Predictions of a model fitted to DFT.

At the ML-r2SCAN+U level, monoclinic Fe7Li5O12 in C2 shows an electron band mass of 6 m_0.
According to ML-r2SCAN+rVV10, monoclinic Cs3SbI in C2/m has an electron band mass of 0.6 m_0.
According to ML-r2SCAN+rVV10, monoclinic C24H20Cl2As2O4 in C2 has an electron band mass of 5 m_0.
According to ML-r2SCAN, orthorhombic PtPdCa4O8 in I222 has an electron band mass of 2.5 m_0.
At the ML-r2SCAN+U+rVV10 level, NaTiI4 in P2/m shows an electron band mass of 6 m_0.
At the ML-r2SCAN+rVV10 level, C6H4Br2S in P21/c shows an electron band mass of 4 m_0.
According to ML-r2SCAN+rVV10, triclinic InAsSe3S in P1 has an electron band mass of 0.7 m_0.
At the ML-r2SCAN+U+rVV10 level, Rb2CaHgBr6 in R-3 shows an electron band mass of 0.5 m_0.
According to ML-r2SCAN+U, V3(PO4)2 in P4332 has an electron band mass of 1.3 m_0.
At the ML-r2SCAN level, triclinic Pt2YLa3Ca2O10 in P-1 shows an electron band mass of 1.1 m_0.
According to ML-r2SCAN+U, tetragonal RhNiAgF6 in P42nm has an electron band mass of 5 m_0.
According to ML-r2SCAN+rVV10, C4H3N3O4 in P21/c has an electron band mass of 5 m_0.